Surrogate-model predictions

- α-quartz SiO2, one Sr atom in place of a host Si atom paired with the Zn-on-Si substitution at nearest-neighbour distance: ML-HSE06 binding energy of the complex formed via Sr_Si(-1) + Zn_Si(-1) → Sr_Si–Zn_Si(-2) 1.06 eV
- rutile SnO2, complex of an extra, interstitial cobalt atom and an extra, interstitial hydrogen atom: surrogate HSE06 binding energy (positive if they attract) (Co_i(+1) + H_i(+1) → Co_i–H_i(+2)) -0.16 eV
- InGaZnO4 in P2/m, complex of Hf at a site normally held by In and substitutional Sb on the In site at nearest-neighbour separation, an ordered alloy: ML-estimated HSE06 energy lowering upon pairing, Hf_In(+1) + Sb_In(+2) → Hf_In–Sb_In(+3) -0.46 eV
- ceria (CeO2) in Fm-3m, complex of tellurium in place of one oxygen atom and tungsten substituting for cerium: ML-estimated HSE06 binding energy at E_F = mid-gap 1.09 eV
- alpha-quartz GeO2 in P3121, W on Ge's site next to interstitial K: estimated HSE06 complex binding energy, W_Ge(+1) + K_i(+1) → W_Ge–K_i(+2) -0.44 eV
- m-HfO2, Hf on the O sublattice and Zr at a site normally held by Hf on neighbouring sites: estimated HSE06 charge-conserving binding energy for Hf_O(-1) + Zr_Hf(0) → Hf_O–Zr_Hf(-1) 0.43 eV
- β-Si3N4, Mn_Si-Na_Si complex: ML-predicted HSE06 equilibrium binding energy at the conduction band's bottom -2.29 eV
- wurtzite BeO, interstitial chromium beside strontium on the beryllium site: estimated HSE06 binding energy of the pair in charge state -2 1.2 eV